* rutile-structured RuO2(101) covered by Pt(001): ML-r2SCAN+rVV10 (remark: this method failed a lab check) work of separation 2.31 J/m^2
* NaAuF6 (P-1): ML-DFT-r2SCAN estimated energy band gap 2.60 eV
* K10LuS4I2Br3 (No. 9): ML-r2SCAN and r2SCAN+rVV10 electronic part of the relative permittivity (ε_el) 2.87
* amorphous SiO2/HfO2 with an oxide layer of 50% Nd and 50% Sc, at 3.6×10¹⁴ cations/cm²: ML-DFT-r2SCAN (remark: a learned potential made the glass; this method failed a lab check; the HfO2 is largely crystalline) ΔV_T -0.381 V
* NbCd (No. 156): ML-DFT-r2SCAN rigidity modulus 37.5 GPa
* Zr6PbSb (No. 200): ML-DFT-r2SCAN estimated energy band gap 0.00 eV
* Ga16Si3Te81 glass: ML-r2SCAN+D3 (remark: a learned potential made the glass) estimated electronic band gap ignoring tail states 0.93 eV
* BaY on amorphous Al2O3: ML-DFT-r2SCAN (remark: a learned potential made the glass) work of adhesion W_ad for rigid separation 2.60 J/m^2